Task: estimate the ML-r²SCAN+rVV10 with HSE06 band edges result for the Ta (100) [Im-3m]/CaS (100) [Fm-3m] interface (remark: this method failed a lab check).
Answer: n-SBH 0.24 eV

Task: estimate the ML-r²SCAN+rVV10 with HSE06 band edges result for the PtSn (10-10) [P63/mmc]/TlInSe2 (100) [I4/mcm] interface, coincidence cell 4 (remark: this method failed a lab check).
Answer: n-SBH 0.04 eV

Q: What does ML-r²SCAN+rVV10 with HSE06 band edges give for the NbN (100) [Fm-3m]/LaOF (101) [P4/nmm] interface, coincidence cell 2 (remark: this method failed a lab check)?
A: The n-SBH is 2.19 eV.

Task: estimate the ML-r²SCAN+rVV10 with HSE06 band edges result for the Pt3Te4 (0001) [R-3m]/ZnSnSb2 (110) [I-42d] interface (remark: this method failed a lab check).
Answer: n-SBH 0.25 eV

Q: What does ML-r²SCAN+rVV10 with HSE06 band edges give for Fm-3m Ni(111) on Imma MgB7(001) (remark: this method failed a lab check)?
A: The n-SBH is 1.00 eV.

Task: estimate the ML-r²SCAN+rVV10 with HSE06 band edges result for the TaSi2 (0001) [P6422]/MoSe2 (0001) [P63/mmc] interface (remark: this method failed a lab check).
Answer: n-SBH 0.45 eV

Task: estimate the ML-r²SCAN+rVV10 with HSE06 band edges result for the Nb (111) [Im-3m]/HfZrO4 (102) [P21] [ferroelectric hafnia (210)] interface (remark: this method failed a lab check).
Answer: n-SBH 1.40 eV

Task: estimate the ML-r²SCAN+rVV10 with HSE06 band edges result for the Mo2C (010) [Pbcn]/Sb2Se3 (101) [Pnma] interface (remark: this method failed a lab check).
Answer: n-SBH 0.70 eV